Approximate values from a learned model for real and hypothetical materials

With ML-r2SCAN+rVV10 with HSE06 band edges, we obtain for Pm$\bar{3}$m BaZrO$_{3}$(100) deposited on Pmmn CrSBr(001) a valence band offset (BaZrO$_{3}$ relative to CrSBr) of 0.57 eV.
Calculations on C2/c PrNbO4(22-1) on P3221 SiO2(10-10) with ML-r2SCAN+rVV10 with HSE06 band edges (remark: 4f levels left out) yield a valence band offset (PrNbO$_{4}$ relative to SiO$_{2}$) of 0.99 eV.